According to ML-DFT (r2SCAN), Ca6Mg2N (space group Pmm2) has an Im ε_inter at ħω = 1.25 eV of 11.0.
At the ML-DFT (r2SCAN) level, Sn3Au4Ga (space group P4/mmm, tetragonal) shows a reflectance at 450 nm of 81.8 %.
According to ML-r2SCAN+rVV10, AlGa3N4 (010) [Cm] [wurtzite (11-20)] grown on Cu3NbS4 (100) [P-43m] has an interface dipole barrier of 0.90 eV.
At the ML-r2SCAN shifted to the HSE06 gap level, Cs2KRu(CN)6 (space group P2_1/c, monoclinic) shows an Abbe number of 31.1.
At the ML-DFT (r2SCAN) level, KNaCuP (space group P2_1/m, monoclinic) shows a R (below Eg) of 0.197.
According to ML-r2SCAN shifted to the HSE06 gap, SrY2Al2O7 (space group I4/mmm, tetragonal) has an optical anisotropy Δn in the long-wavelength limit of 0.0206.
At the ML-r2SCAN shifted to the HSE06 gap level, Na2HfO3 (space group C2/m, monoclinic) shows an Abbe number of 47.1.
According to ML-DFT (r2SCAN), Sr8Ni2Ir (space group C2/m, monoclinic) has an energy of the lowest plasmon mode of 6.5 eV.